Estimates for ideal, clean interfaces

Pm-3m NiAl(110) on P2/c ScTaO4(010) by surrogate r²SCAN+rVV10 (remark: this method failed a lab check: work of separation) → work of separation 1.07 J/m²
Ir(110) on a Co3O4(110) substrate by surrogate r²SCAN+rVV10 (remark: this method failed a lab check: work of separation) → work of separation 2.78 J/m²
P-6m2 MoP(0001) on Fd-3m Si(111) by surrogate r²SCAN+rVV10 (remark: this method failed a lab check: work of separation) → work of separation 4.31 J/m²
InBO3(10-14) on a SrSi6N8(010) substrate by surrogate r²SCAN+rVV10 → work of separation 2.5 J/m²
P42/nmc HfO2(001) on Cmc21 Gd3GaO6(110) by surrogate r²SCAN+rVV10 → work of separation 1.69 J/m²
P-6m2 WC(10-11) on P63/m Si3N4(10-10) by surrogate r²SCAN+rVV10 (remark: this method failed a lab check: work of separation) → work of separation 4.04 J/m²
BaPd(111) on a CoSb3(110) substrate by surrogate r²SCAN+rVV10 (remark: this method failed a lab check: work of separation) → work of separation 1.57 J/m²
Sb2Te(0001) on a hexagonal Co(0001) substrate by surrogate r²SCAN+rVV10 → work of separation 1.63 J/m²